Task: estimate the ML-PBEsol + SOC result for La3PdCu3 in #44.
Answer: room-temperature resistivity 72 micro-ohm cm

Q: What does ML-r²SCAN give for La2IrAl8 in P4/mmm?
A: The room-temperature resistivity is 22.1 micro-ohm cm.

Task: estimate the ML-r²SCAN result for ScMg2 in #12.
Answer: room-temperature resistivity 25.8 micro-ohm cm

Task: estimate the ML-r²SCAN result for Pd3Ag2S2 in #166.
Answer: room-temperature resistivity 51 micro-ohm cm

Task: estimate the ML-r²SCAN result for Mn4Te12Au3 in Pmmm.
Answer: room-temperature resistivity 84 micro-ohm cm

Task: estimate the ML-r²SCAN result for Sc2AuCu3 in #69.
Answer: room-temperature resistivity 21.8 micro-ohm cm

Task: estimate the ML-r²SCAN result for Pd3S in #63.
Answer: room-temperature resistivity 28.0 micro-ohm cm

Task: estimate the ML-r²SCAN result for Ca5Pd2 in #15.
Answer: room-temperature resistivity 25.7 micro-ohm cm

Q: What does ML-PBEsol + SOC give for Y9Hf6Pb7C7 in Cm?
A: The room-temperature resistivity is 51 micro-ohm cm.

Task: estimate the ML-GGA-PBEsol result for Ba4MoWO8 in #8.
Answer: room-temperature resistivity 51 micro-ohm cm

Task: estimate the ML-r²SCAN result for TaWCr2C3 in #8.
Answer: room-temperature resistivity 65 micro-ohm cm

Q: What does ML-GGA-PBEsol give for Ba2Au2In in #65?
A: The room-temperature resistivity is 44.9 micro-ohm cm.